* Sc2Zr2O7 (Fd-3m): ML-HSEsol estimated band gap 3.9 eV
* LiSrSeF (No. 129): ML-DFT (r2SCAN) hole mass 1.0 m_e
* Sc5P3 (P63/mcm), neutral P vacancy, P-rich: ML-DFT (r2SCAN) formation energy 4.4 eV
* Pt(111) contact to monolayer ZrNCl: ML-r²SCAN+rVV10 unrelaxed work of separation 0.4 J/m²
* Dy3Sc3SnB4S16 (No. 2), sulfur-on-boron antisite defect: ML-hybrid DFT (HSE06) (remark: further charges may be stable; 4f levels left out) transition level above valence band (+1/0) 0.9 eV
* YMgPd2Ca2 (P-3m1): ML-DFT (r2SCAN) formation energy -0.6 eV/atom
* LaSbS4 (No. 14), fluorine-on-sulfur substitution, in the growth environment that most promotes this defect: ML-r²SCAN with HSE06 band edges (remark: further charges may be stable) formation energy with Fermi level in mid gap 0.9 eV
* LiZnBeAlS4 (I-4), (101) surface: ML-DFT (r2SCAN) ionization energy 6.1 eV
* ZnZrNb2O8 (No. 3), vanadium-on-zirconium substitution: ML-hybrid DFT (HSE06) (remark: further charges may be stable) transition level above valence band (+1/0) 1.9 eV
* RhSb2O6 (No. 136), neutral vacancy on the oxygen sublattice, oxygen-rich environment: ML-DFT (r2SCAN) formation energy 2.9 eV
* amorphous B20Co43Si17Zr20: ML-DFT (r2SCAN) (remark: a learned potential made the glass) density 7.0 g/cm³
* Ge5As2(20-1) slab (No. 12): ML-DFT (r2SCAN) work function 4.8 eV
* R-3c Al2O3(01-12) on F-43m TaRuSb(110): ML-r²SCAN+rVV10 with HSE06 band edges valence offset (film less substrate) -4.1 eV
* Ti3Rh5 on GaAs(110): ML-DFT (r2SCAN) interface energy 0.8 J/m²
* La3LiGeS7(11-20) slab (No. 173), from the bulk band edges: ML-hybrid DFT (HSE06) ionization energy 5.0 eV
* BaSbTe2F(01-1) slab (No. 2): ML-r²SCAN+rVV10 ionization energy 5.0 eV
* amorphous Ge14Se74Te12: ML-r²SCAN+rVV10 (remark: a learned potential made the glass) density 4.4 g/cm³
* Y2C on ZnO(000-1): ML-r²SCAN with HSE06 band edges (remark: this method failed a lab check) electron barrier 0.0 eV
* largely disordered MoSr on amorphous Al2O3: ML-DFT (r2SCAN) (remark: a learned potential made the glass) unrelaxed work of separation 3.0 J/m²
* PdIn2(100) slab (No. 225): ML-DFT (r2SCAN) work function 4.2 eV
* Ti2TaN2(01-18) slab (No. 166): ML-DFT (r2SCAN) surface energy 2.0 J/m2
* ScB2Ag(100) slab (No. 135): ML-RPBE adsorption energy of O by RPBE -2.1 eV
* Pd5Se2 (No. 15): ML-DFT (r2SCAN) bulk modulus 122 GPa
* Cs7Y3Te5As2 (No. 8): ML-r²SCAN+rVV10 bulk modulus 18 GPa